{"compound": "Sc₃₇.₇Sr₂.₈O₅₉.₄ glass", "method": "ML-r2SCAN", "remark": "a learned potential made the glass", "total dielectric constant (electronic + ionic)": 19}
{"compound": "Zn₂₂.₉Zr₁₄.₆In₄.₂O₅₈.₃ glass", "method": "ML-r2SCAN", "remark": "a learned potential made the glass", "total dielectric constant (electronic + ionic)": 18}
{"compound": "amorphous B69Zr18Zn13 oxide", "method": "ML-r2SCAN", "remark": "a learned potential made the glass", "total dielectric constant (electronic + ionic)": 8}
{"compound": "Hf₁₁.₁Zr₉Sr₇.₃Nb₇.₃O₆₅.₅ glass", "method": "ML-r2SCAN", "remark": "a learned potential made the glass", "total dielectric constant (electronic + ionic)": 19}